Crystal	Symmetry	Theory	Shear modulus G [GPa]
Ba₃LaZn₆Ir₄	P4/mmm, no. 123	ML-DFT (r2SCAN)	23.6
Cd₃Te₂S	I222, no. 23	ML-DFT (r2SCAN)	14.8